# A fitted model's guesses

In4GeO4 (space group Cmc21) | ML-r2SCAN | mh* along c 1.0 m_e
TiFe9Li5O20 (space group P-1) | ML-r2SCAN+U | Young modulus 158 GPa
PbNiCa2O5 (space group Ima2), neutral V_Ni, μ_Ni at the Ni-rich limit | ML-r2SCAN+U | change in net magnetic moment 0.3 μB
lithium metavanadate (space group P-1) | ML-HSE06 | birefringence Δn 0.26
CrLaF (space group Cmcm) | ML-r2SCAN | hyperbolic bandwidth 0.19 eV
BeCdTe2 (space group Pnma), at 300 K | ML-r2SCAN+rVV10 | median τ of heat-carrying phonons 25 ps
NbGaZn2N4 (space group I-4) | ML-r2SCAN | square of the largest thickness-shear coupling factor k 1 %
HfTb2S5 (space group Pnma) | ML-r2SCAN | S-wave velocity VS 2.7 km/s
Bi8SrCa3Os4O24 (space group P-1) | ML-r2SCAN shifted to the HSE06 gap | predicted absorption edge offset above Eg 0.10 eV
Pd31Cu5GaMg (space group Cmcm) | ML-r2SCAN | magnetic moment per atom 0.06 μ_B/atom
zirconium tungstate (space group P-31c) | ML-r2SCAN+rVV10 and r2SCAN | frequency ω of the strongest infrared-active mode 742 cm^-1
LiCaScSiPt3 (space group Pmmn) | ML-r2SCAN | absorptive part of the interband relative permittivity at 1.5 eV 18
LuHfFe46B12O (space group P31m) | ML-r2SCAN | ε1 at 633 nm -1
Y4PNO2 (space group P2/m) | ML-r2SCAN | min. plasma freq. 3.6 eV
tetragonal MoO2(001)/Y2Ti2O7(100) | ML-r2SCAN+rVV10 | interface dipole -0.2 eV
Ta(110) bonded to MoSi-terminated Mo5Si3(110) (W5Si3 structure) | ML-r2SCAN+rVV10 (remark: this method failed a lab check) | adhesion work (no more than twice the surface energy of the metal) 5 J/m2
U3PoO8 (space group P1) | ML-r2SCAN+U and HSE06 | piezoelectric stress coefficient e33 maximized over crystal orientation 1.4 C/m²
Ge2SeS3 (space group Pm) | ML-r2SCAN+rVV10 and r2SCAN | maximum shear piezoelectric coefficient d 5 pC/N
BiBaO2Br (space group C2) | ML-HSE06 | αel 14 Å³ per formula unit
Zn6LaSr5 (space group Cmmm) | ML-r2SCAN | plasmonic quality factor −ε1/ε2 at 633 nm 0.5
NpK2S2Cl4 (space group C2/m) | ML-r2SCAN+rVV10 shifted to the HSE06 gap | optical absorption edge at 1 μm⁻¹ (direct transitions only) 2.6 eV
VAg2CsSe4 (space group I-42m) | ML-r2SCAN+rVV10 | in-plane electron effective mass m*ab 2.2 m_e
ScAl2 (space group P63/mmc) | ML-r2SCAN | absorptive part of the interband relative permittivity at 1.5 eV 29
Mn3NiO8 (space group R-3m), at T = 300 K | ML-r2SCAN+U | anharmonic phonon linewidth as a percentage of phonon frequency (weighted by heat capacity) 0.3
Ga5YCa6 (space group Cmmm) | ML-r2SCAN | spectral position of the reflectivity minimum 471 nm
Ga5PdCuCa (space group Imm2) | ML-r2SCAN | θD 300 K
AuMo2Sn (space group P63/mmc) | ML-r2SCAN | atomization energy per atom 4.3 eV/atom
Sn3SbAs4 (space group Cmmm) | ML-r2SCAN | stiffness coefficient c13 45 GPa
TaTe2(20-1)/In4Sn3O12(001) interface | ML-r2SCAN+rVV10 with HSE06 band edges (remark: this method failed a lab check) | hole barrier height 2.9 eV
PdBaMg2Au4 (space group R-3m) | ML-r2SCAN | largest principal value of ωp 5.3 eV
AuNaSe2 (space group P21/c) | ML-r2SCAN | conduction-band effective mass along c 0.4 m_e
GeOF2 (space group Pnna) | ML-r2SCAN+rVV10 shifted to the HSE06 gap | predicted absorption edge offset above Eg 0.25 eV